Estimates for ideal, clean interfaces

- Sm2O2S(0001) on a Tl2O(0001) substrate: ML-estimated r2SCAN+rVV10 work of separation 0.43 J/m²
- PdHg(101) on an Y2C(0001) substrate: ML-estimated r2SCAN+rVV10 work of separation 2.75 J/m²
- Ni(100) on a Rb2CaH4(001) substrate: ML-estimated r2SCAN+rVV10 (remark: this method failed a lab check: work of separation) work of separation 0.91 J/m²
- Cr2O3(01-12) on a hexagonal GaN(11-20) substrate: ML-estimated r2SCAN+rVV10 work of separation 3.11 J/m²
- NbIr(101) on an IrF3(0001) substrate: ML-estimated r2SCAN+rVV10 (remark: this method failed a lab check: work of separation) work of separation 3.46 J/m²
- LuMg(100) on a Mo3Ga(100) substrate: ML-estimated r2SCAN+rVV10 work of separation 3.48 J/m²
- HfB12(100) on a ZrSiSe(001) substrate: ML-estimated r2SCAN+rVV10 work of separation 0.97 J/m²
- Hf3AlN(001) on a SnO2(101) substrate: ML-estimated r2SCAN+rVV10 (remark: this method failed a lab check: work of separation) work of separation 4.61 J/m²